amorphous TiO2-HfO2-Nb2O5 (19.5 mol% HfO2 and 8.1 mol% Nb2O5, balance TiO2); ML-r2SCAN (remark: a learned potential made the glass); low-frequency dielectric constant 27.5
amorphous ZnO-GeO2-WO3 (27 mol% GeO2 and 10 mol% WO3, balance ZnO); ML-r2SCAN (remark: a learned potential made the glass); low-frequency dielectric constant 11.7
amorphous Se74Ge15Te11; ML-r2SCAN (remark: a learned potential made the glass); low-frequency dielectric constant 10.2
amorphous Ag33Sn31Zn28In8 oxide; ML-r2SCAN (remark: a learned potential made the glass); low-frequency dielectric constant 15.5
amorphous B0.46La0.42Sc0.12O1.5; ML-r2SCAN (remark: a learned potential made the glass); low-frequency dielectric constant 15.2
amorphous TiO2-HfO2-Al2O3-ZrO2 (31.2 mol% HfO2, 6.2 mol% ZrO2 and 4.2 mol% Al2O3, balance TiO2); ML-r2SCAN (remark: a learned potential made the glass); low-frequency dielectric constant 23.6
amorphous HfO2/Ta2O5-doped TiO2 (10.6 mol% HfO2 and 5.8 mol% Ta2O5); ML-r2SCAN (remark: a learned potential made the glass); low-frequency dielectric constant 28.4
amorphous HfO2-Ta2O5-La2O3 (20.5 mol% Ta2O5 and 11.9 mol% La2O3, balance HfO2); ML-r2SCAN (remark: a learned potential made the glass); low-frequency dielectric constant 20.0